A machine-learned model estimated all of the following values to approximate the stated functional; they are not calculations or measurements. Some random noise has been added.

We consider Zr-site Ni next to O-site Te in baddeleyite (O2Zr), for which the ML-predicted HSE06 complex binding energy (energy released on pairing) for neutral defects is 3.67 eV.
Turning to a palladium–chlorine defect pair (Pd(W)–Clᵢ) in 2H-tungsten(IV) selenide, the ML-predicted HSE06 binding energy of the complex for neutral defects (positive means attraction) amounts to 1.13 eV.
Note that the ML-predicted HSE06 binding energy (neutral pair relative to its separate neutral parts, positive if bound) for a pair of adjacent defects in single-layer MoTe2 comprising substitutional Sb on the Mo site and Ag substituting for Te is 1.2 eV.
With exchange and correlation described by ML-predicted HSE06, the binding energy (positive if they attract) (between neutral defects) for a Cu dopant on a Zn site neighboring the Co interstitial in ZnSe is 2.0 eV.
ML-predicted HSE06 puts the association energy for neutral pair from neutral constituents (energy released on pairing) for a N atom occupying a Sb lattice site paired with a Hf interstitial defect in zincblende gallium(III) antimonide (F-43m) at 1.9 eV.
For a complex of a gold interstitial and a bismuth dopant on a carbon site in 4H-silicon carbide (P63mc, #186), the binding energy (positive if they attract) (between neutral defects) expected from ML-predicted HSE06 is 1.88 eV.
